Estimated by a model fitted to DFT

Calculations on RuSb2 (010) (Pnnm) on top of CdF2 (111) (Fm-3m) with ML-predicted r2SCAN+rVV10 yield a work of separation per unit area of 0.57 J/m^2.
Calculations on Ge (110) (Fd-3m) on top of HfO2 (110) (Pca21) with ML-predicted r2SCAN+rVV10 yield a work of separation per unit area of 1.09 J/m^2.
With ML-predicted r2SCAN+rVV10, we obtain for AuSn (10-11) (P63/mmc) on top of Nb5Se4 (110) (I4/m) a work of separation per unit area of 1.07 J/m^2.
Calculations on Ta2B (001) (I4/mcm) on top of SrBi2O4 (100) (C2/m) with ML-predicted r2SCAN+rVV10 (remark: this method failed a lab check: work of separation) yield a work of separation per unit area of 1.25 J/m^2.